A fitted model's guesses for real and hypothetical materials (not first-principles results):

* EuVO4 [I41/a], Eu migration by the vacancy mechanism, charge: 3, path: the easiest: ML-HSE06 on a learned potential's paths migration barrier 2.45 eV
* interface of Ge0.875Sn0.125 with Si0.875Ge0.125, pseudomorphic on Si0.5Ge0.5(001): ML-HSE06 + SOC (remark: this method failed a lab check) ΔEc (second layer relative to the first layer) -0.45 eV
* Sc(0001) on a MoB2(10−14) substrate: ML-r2SCAN+rVV10 (remark: this method failed a lab check) ideal work of separation (W_sep) 4.36 J m-2
* CaCu2B2 [Fddd], (011) surface: ML-r2SCAN meta-GGA surface energy per unit area 1.31 J m-2
* a-La2O3 deposited on 3C-SiC: ML-r2SCAN with hybrid band edges (remark: a learned potential made the glass; this method failed a lab check) conduction band offset (insulator relative to the semiconductor) 2.84 eV
* amorphous Ga29S33Te38: ML-r2SCAN+rVV10 (remark: a learned potential made the glass) Young's modulus (Y) 27.8 GPa
* P63/mmc AuSn(10-11) on Fm-3m Ar(111): ML-r2SCAN+rVV10 (remark: this method failed a lab check) separation work 0.16 J m-2
* BaTiPtTe4 [Pnma]: ML-r2SCAN meta-GGA formation energy -1.03 eV atom⁻¹
* Mg11V5O16 [P4/mmm]: ML-HSE06 hybrid DFT predicted energy band gap 2.88 eV
* SrSi/GaN(0001) interface: ML-r2SCAN with HSE06 band edges (remark: this method failed a lab check) φBn 0.33 eV
* tetragonal LaCuOS(001)/cubic RuS2(100): ML-r2SCAN+rVV10 with HSE06 band edges ΔEv (film relative to the substrate) 0.78 eV
* Sc2HfZrP4 [P2/m]: ML-r2SCAN meta-GGA modulus of rigidity 80 GPa
* a-Ti0.9Mg0.1O1.9 deposited on Ge: ML-r2SCAN with hybrid band edges (remark: a learned potential made the glass; this method failed a lab check) conduction band offset (insulator relative to the semiconductor) 1.18 eV
* Fm-3m Ag(110) on P42/nmc Nb4O5(101): ML-r2SCAN+rVV10 (remark: this method failed a lab check) separation work 1.62 J m-2
* a-Si0.58Ca0.42O1.11N0.313: ML-r2SCAN meta-GGA (remark: a learned potential made the glass) total dielectric constant (electronic + ionic) 9.3
* NiNb2O6 [C2/c]: ML-r2SCAN+U and HSE06 optical permittivity ε_opt 4.51